Learned estimates of DFT results for materials that may not exist (not calculations)

TiSe$_{2}$(0001) [P$\bar{3}$m1] on top of HfMo$_{2}$(110) [Fd$\bar{3}$m]
functional: ML-r²SCAN+rVV10
remark: this method failed a lab check
work of separation (WoS): 2.3 J/m^2

Fm-3m BaO(100) on R-3m KLaS2(10-14)
functional: ML-r²SCAN+rVV10
remark: this method failed a lab check
work of separation (WoS): 0.8 J/m^2

P42/mnm MgF2(100) on C2221 Y3TaO7(110)
functional: ML-r²SCAN+rVV10
remark: this method failed a lab check
work of separation (WoS): 1.5 J/m^2

Pt$_{2}$Si(100) [I4/mmm] on top of As$_{2}$Se$_{3}$(010) [P2$_{1}$/c]
functional: ML-r²SCAN+rVV10
remark: this method failed a lab check
work of separation (WoS): 0.9 J/m^2

Li(111) [Im$\bar{3}$m] on top of Cu(110) [Fm$\bar{3}$m], fit 4
functional: ML-r²SCAN+rVV10
remark: this method failed a lab check
work of separation (WoS): 2.2 J/m^2

Ta$_{2}$Ni(101) [I4/mcm] on top of AgInSe$_{2}$(110) [I$\bar{4}$2d]
functional: ML-r²SCAN+rVV10
remark: this method failed a lab check
work of separation (WoS): 2.7 J/m^2

YF$_{3}$(010) [Pnma] on top of Ga$_{2}$O$_{3}$(100) [C2/m]
functional: ML-r²SCAN+rVV10
remark: this method failed a lab check
work of separation (WoS): 0.6 J/m^2

Pmn21 WTe2(001) on C2/m Ga2O3(100)
functional: ML-r²SCAN+rVV10
remark: this method failed a lab check
work of separation (WoS): 0.4 J/m^2

Fm-3m PrH2(110) on I4/mmm ZrAl3(001)
functional: ML-r²SCAN+rVV10
remark: this method failed a lab check
work of separation (WoS): 1.7 J/m^2

Xe(110) [Fm$\bar{3}$m] on top of BAs(110) [F$\bar{4}$3m]
functional: ML-r²SCAN+rVV10
remark: this method failed a lab check
work of separation (WoS): 0.1 J/m^2

Fm-3m LaTe(100) on P21/c ZrO2(11-1)
functional: ML-r²SCAN+rVV10
remark: this method failed a lab check
work of separation (WoS): 0.8 J/m^2

NiF$_{2}$(110) [P4$_{2}$/mnm] on top of CuInO$_{2}$(01$\bar{1}$2) [R$\bar{3}$m]
functional: ML-r²SCAN+rVV10
remark: this method failed a lab check
work of separation (WoS): 1.1 J/m^2

AlSb(110) [F$\bar{4}$3m] on top of ZnSiN$_{2}$(010) [Pna2$_{1}$]
functional: ML-r²SCAN+rVV10
remark: this method failed a lab check
work of separation (WoS): 1.2 J/m^2

GeO$_{2}$(110) [P4$_{2}$/mnm] on top of ZrO$_{2}$(110) [Pca2$_{1}$]
functional: ML-r²SCAN+rVV10
remark: this method failed a lab check
work of separation (WoS): 1.6 J/m^2

LaGa$_{2}$(10$\bar{1}$1) [P6/mmm] on top of Bi$_{2}$Al$_{4}$O$_{9}$(100) [Pbam]
functional: ML-r²SCAN+rVV10
remark: this method failed a lab check
work of separation (WoS): 1.8 J/m^2

BiF$_{3}$(010) [Pnma] on top of CaSe(100) [Fm$\bar{3}$m]
functional: ML-r²SCAN+rVV10
remark: this method failed a lab check
work of separation (WoS): 0.8 J/m^2